Q: What does ML-r2SCAN+rVV10 with HSE06 band edges give for spinel ZnRh2O4(100) with a cubic BaTe(100) overlayer?
A: The valence offset (film less substrate) is 0.70 eV.

Q: What does ML-r2SCAN+rVV10 with HSE06 band edges give for zinc-blende ZnTe(110) with a monoclinic PaCl5(110) overlayer?
A: The valence offset (film less substrate) is -3.01 eV.

Task: estimate the ML-r2SCAN+rVV10 with HSE06 band edges result for cubic Cu3TaSe4(110) with a cubic BeS(110) overlayer.
Answer: valence offset (film less substrate) -1.56 eV

Q: What does ML-r2SCAN+rVV10 with HSE06 band edges give for rhombohedral BaTiO3(11-20) with a cubic BaTe(100) overlayer?
A: The valence offset (film less substrate) is 2.57 eV.

Q: What does ML-r2SCAN+rVV10 with HSE06 band edges give for tetragonal ZnSiAs2(100) with an orthorhombic SrSi6N8(010) overlayer?
A: The valence offset (film less substrate) is -1.61 eV.

Q: What does ML-r2SCAN+rVV10 with HSE06 band edges give for P42/nmc HfO2(101) on Fm-3m PbS(100)?
A: The valence offset (film less substrate) is -3.23 eV.

Q: What does ML-r2SCAN+rVV10 with HSE06 band edges give for rhombohedral In2O3(01-12) with a monoclinic HfS3(001) overlayer?
A: The valence offset (film less substrate) is 0.10 eV.

Task: estimate the ML-r2SCAN+rVV10 with HSE06 band edges result for tetragonal BaS3(100) with a tetragonal PdSe(001) overlayer.
Answer: valence offset (film less substrate) 0.56 eV

Task: estimate the ML-r2SCAN+rVV10 with HSE06 band edges result for rhombohedral KErTe2(10-14) with an orthorhombic Sr2Ta2O7(010) overlayer (remark: 4f levels left out).
Answer: valence offset (film less substrate) -3.78 eV

Q: What does ML-r2SCAN+rVV10 with HSE06 band edges give for TiO2(100) (P42/mnm) with an orthorhombic Ge2ON2(110) overlayer?
A: The valence offset (film less substrate) is 0.25 eV.

Task: estimate the ML-r2SCAN+rVV10 with HSE06 band edges result for P42/mnm MgSb2O6(100) on Fm-3m HfO2(110).
Answer: valence offset (film less substrate) -0.90 eV

Task: estimate the ML-r2SCAN+rVV10 with HSE06 band edges result for orthorhombic ScAlN2(110) [wurtzite (10-10)] with an orthorhombic Cd2GeAs4(001) overlayer.
Answer: valence offset (film less substrate) 1.61 eV